Provenance: each value below was estimated by a machine-learned model emulating the named method, and none was calculated or measured. Some random noise has been added.

Using estimated r2SCAN, we find that the segregation energy (dopant energy at the best interface site minus that inside the semiconductor) for In on the Si sublattice at the plane of contact between Ir2Si and Si(110) (remark: an idealized interface) is -1.6 eV.
Note on a single Mg atom replacing Si where Au5Sn meets SiGe(110) (remark: an idealized interface): energy of segregation (dopant at the optimal interface site minus dopant in the semiconductor) with estimated r2SCAN is about -1.92 eV.
For the S interstitial where Nb3Ga (relaxed from COD 1522559) meets Si(111) (remark: an idealized interface), the bulk-to-interface segregation energy expected from estimated r2SCAN is -2.4 eV.
In the estimated r2SCAN description of the amorphous SiO2/Ge(001) heterointerface hosting Pt at an interstitial site (remark: an idealized interface; a learned potential made the glass), the interface segregation energy (referenced to the dopant inside the semiconductor, negative if the best interface site attracts it) is -1.0 eV.
Estimated r2SCAN | substitutional Sn at the interface that Ge(110) forms with Sr5Ge3 (remark: an idealized interface) | bulk-to-interface segregation energy | -0.5 eV
According to estimated r2SCAN, the dopant segregation energy (best interface site relative to the semiconductor interior, negative if the interface is preferred) for C at an interstitial site at the interface between Hf and Si(110) (remark: an idealized interface) equals -3.57 eV.
Q: What is the estimated r2SCAN interface segregation energy (referenced to the dopant inside the semiconductor, negative if the best interface site attracts it) for interstitial H at the interface between WC (WC type) and Si(111) (remark: an idealized interface)? A: about -0.9 eV.
For one Co atom in an interstitial position at an interface site in the ScRh3/Si(001) stack (remark: an idealized interface), estimated r2SCAN gives the interfacial dopant segregation energy as about -1.7 eV.
According to estimated r2SCAN, the segregation energy (negative when the best interface site is more stable than a site inside the semiconductor) for Ru at an interstitial site located at the Si(001)/Nb3Ge boundary (remark: an idealized interface) equals -2.73 eV.
The dopant segregation energy (positive if the dopant prefers the semiconductor interior to every interface site) obtained with estimated r2SCAN for a single Mn interstitial at the Mo3Ga/Si(001) interface (remark: an idealized interface) is -2.76 eV.
If you need the interfacial segregation energy (energy at the preferred interface site, taking the semiconductor interior as zero) for interstitial Hf in the interfacial region of Cr/Si(001) (remark: an idealized interface), estimated r2SCAN gives -3.2 eV.
The estimated r2SCAN interfacial segregation energy (energy at the preferred interface site, taking the semiconductor interior as zero) for the Ti2Ga3/Si(001) heterointerface hosting the B_i defect (remark: an idealized interface) is -3.61 eV.
In estimated r2SCAN, the interfacial segregation energy (energy at the preferred interface site, taking the semiconductor interior as zero) associated with the TiIr (relaxed from COD 1523519)/Si(110) heterointerface hosting Na at an interstitial site (remark: an idealized interface) is about -1.38 eV.
Using estimated r2SCAN, we find that the bulk-to-interface segregation energy for the Ag_i defect placed at the amorphous Al0.7Ca0.3O1.35-on-SiGe3(001) interface (remark: an idealized interface; a learned potential made the glass) is -1.63 eV.
Estimated r2SCAN segregation energy (negative when the best interface site is more stable than a site inside the semiconductor) for interstitial Mn at the plane of contact between Er3Si5 and Si(110) (remark: an idealized interface): about -2.46 eV.
For Zr at an interstitial site at the interface that Si(111) forms with Pd2Ge (remark: an idealized interface), the estimated r2SCAN segregation energy (negative when the best interface site is more stable than a site inside the semiconductor) is -1.7 eV.
The estimated r2SCAN functional places the segregation energy (best interface site versus semiconductor bulk, negative values favour pile-up) for a single Cu interstitial at the Ru2Si/Ge(111) interface (remark: an idealized interface) at about -1.2 eV.
The estimated r2SCAN interface segregation energy for one Zn atom in an interstitial position at the junction of TaMoN and SiGe(110) (remark: an idealized interface) is -2.2 eV.
